About these data: all values are estimated by a machine-learned model of the named method and are neither calculated nor measured. Some random noise has been added.

The interface segregation energy that surrogate r2SCAN assigns to an interstitial Zr atom at the interface between Os (hcp) and Ge(001) (remark: an idealized interface) is about -3.3 eV.
The surrogate r2SCAN data give the minimum segregation energy (interface minus semiconductor interior, at the most favourable site) for interstitial Mn at the buried interface of IrSi-covered Si(110) (remark: an idealized interface) as -2.4 eV.
The bulk-to-interface segregation energy obtained with surrogate r2SCAN for the Fe_i defect at the interface that SiGe(110) forms with Nb3Ge (A15) (remark: an idealized interface) is -2.7 eV.
Next is the H_i defect at the interface that Si(001) forms with Hf5Ge3 (Mn5Si3 type) (remark: an idealized interface), where surrogate r2SCAN puts the segregation energy (dopant energy at the best interface site minus that inside the semiconductor) at -1.42 eV.
Next is the Al-on-Si substitution at the ScRh3/Si(001) interface (remark: an idealized interface), where surrogate r2SCAN puts the interfacial segregation energy at -1.45 eV.
This section concerns one O atom in an interstitial position at the buried interface of TiAl2 (relaxed from COD 1528043)-covered Si(111) (remark: an idealized interface), whose interfacial dopant segregation energy in surrogate r2SCAN is -0.4 eV.
According to surrogate r2SCAN, the minimum segregation energy (interface minus semiconductor interior, at the most favourable site) for an interstitial vanadium atom at the buried interface of CoSi2-covered Ge(110) (remark: an idealized interface) equals -4.0 eV.
The predicted segregation energy (best interface site versus semiconductor bulk, negative values favour pile-up) for a single Ta interstitial at the junction of NbGa3 (relaxed from COD 8107412) and SiGe(001) (remark: an idealized interface), using surrogate r2SCAN, is -2.91 eV.
Within surrogate r2SCAN, the minimum segregation energy (interface minus semiconductor interior, at the most favourable site) for an interface between Ba (bcc) and Si(001) containing interstitial Fe (remark: an idealized interface) comes to -1.7 eV.
